Estimates, from a fitted model

# ML-estimated bulk modulus [gigapascals]; ML-estimated Debye temperature Θ_D [K]
gallane | 8.8 257
F-43m Zn0.96Be0.04Te | 52 228
CaH4SeO6 | 40.0 357
Lu3TlSn3W6C4 | 165 266
Cr(ClO3)2 | 12.8 207
P21/c AgSbF4 | 29.7 188
CeC2Ge2 | 104 350
TiW2O6 | 224 495